Machine-learning estimates, not calculations

hexagonal Ru7B3 (11-20)/cubic Ir (110)
functional: ML-predicted r2SCAN+rVV10
work of separation: 5.51 J m⁻²

Fm-3m Ir(111) on P-3m1 AgScSe2(0001)
functional: ML-predicted r2SCAN+rVV10
remark: this method failed a lab check: work of separation
work of separation: 1.53 J m⁻²

AlB2-type YSi2 (11-20)/monoclinic Gd3BiO3 (20-1)
functional: ML-predicted r2SCAN+rVV10
remark: this method failed a lab check: work of separation
work of separation: 1.34 J m⁻²

P-31m Ta2N(0001) on P212121 GeF2(101)
functional: ML-predicted r2SCAN+rVV10
remark: this method failed a lab check: work of separation
work of separation: 2.55 J m⁻²

hexagonal C (0001)/monoclinic YTaO4 (010)
functional: ML-predicted r2SCAN+rVV10
remark: this method failed a lab check: work of separation
work of separation: 0.31 J m⁻²

orthorhombic Cu2GeTe3 (010)/cubic HfO2 (110)
functional: ML-predicted r2SCAN+rVV10
remark: this method failed a lab check: work of separation
work of separation: 0.47 J m⁻²

cubic V3Sb (110)/cubic Rb2S (111)
functional: ML-predicted r2SCAN+rVV10
remark: this method failed a lab check: work of separation
work of separation: 0.92 J m⁻²

Fd-3m PrMg2(111) on P63/mmc Ru(10-10)
functional: ML-predicted r2SCAN+rVV10
work of separation: 3.88 J m⁻²

TaN (10-11) [P-6m2]/cubic AlP (110)
functional: ML-predicted r2SCAN+rVV10
remark: this method failed a lab check: work of separation
work of separation: 2.49 J m⁻²

Pm-3m Pd3Sn(100) on P-6m2 ZrTe(11-20)
functional: ML-predicted r2SCAN+rVV10
work of separation: 2.76 J m⁻²

La (001)/CaMoO4 (001) (scheelite structure) interface
functional: ML-predicted r2SCAN+rVV10
remark: this method failed a lab check: a work of adhesion's change between two substrates
work of separation: 1.59 J m⁻²

I-42d CuGaSe2(110) on Fm-3m K2O(110)
functional: ML-predicted r2SCAN+rVV10
work of separation: 1.33 J m⁻²